According to ML-r2SCAN, La4AlGa7Cu4Pd4 in P-6m2 has a predicted energy gap including spin-orbit interaction of 0.00 eV.